Machine-learning estimates, not calculations

Compound  Functional  Remark  Result
Sc(0001)/InTaO4(010) interface  estimated r²SCAN+rVV10  this method failed a lab check: a work of adhesion's change between two substrates  ideal work of separation (W_sep) 3.44 J m⁻²
HoTl(110)/Cu3VS4(100)  estimated r²SCAN+rVV10  this method failed a lab check: work of separation  separation work 1.78 J m⁻²
Ca2Al2O5(010)/RuAs2(010)  estimated r²SCAN+rVV10  -  separation work 1.19 J m⁻²
VN(100)/NdTe(100)  estimated r²SCAN+rVV10  -  separation work 1.12 J m⁻²
R-3m NaLuS2(0001) on I-42m Ag2BaGeS4(100)  estimated r²SCAN+rVV10  -  separation work 0.29 J m⁻²
CoGe(001)/Pd3Sn(110)  estimated r²SCAN+rVV10  -  separation work 3.45 J m⁻²
I4/mcm Ni2B(211) on Fd-3m Bi2Ir2O7(100)  estimated r²SCAN+rVV10  -  separation work 1.95 J m⁻²
I41md TaP(103) on P63/mmc Ta2GaC(0001)  estimated r²SCAN+rVV10  -  separation work 4.24 J m⁻²
Re(0001) on RuB2(210) (ruthenium diboride structure)  estimated r²SCAN+rVV10  this method has passed no lab check, and failed one on pairs that react  ideal work of separation (W_sep) 4.36 J m⁻²
FeB(110)/Cr2AlC(10-10)  estimated r²SCAN+rVV10  -  separation work 2.53 J m⁻²
P-6m2 ZrTe(10-10) on Pnma Ru2Si(100)  estimated r²SCAN+rVV10  -  separation work 2.54 J m⁻²
Y(0001) on LaGaO3(120) (orthorhombic perovskite structure)  estimated r²SCAN+rVV10  this method failed a lab check: a work of adhesion's change between two substrates  ideal work of separation (W_sep) 2.86 J m⁻²